# Estimates from a network trained on simulations for real and hypothetical materials (not simulated directly)

ML-r2SCAN+rVV10 run on Mg2USb5Ru (P-43m) finished: energy of cohesion = 3.64 eV per atom
ML-r²SCAN run on YNiGe (P63/mmc) finished: energy of cohesion = 5.01 eV per atom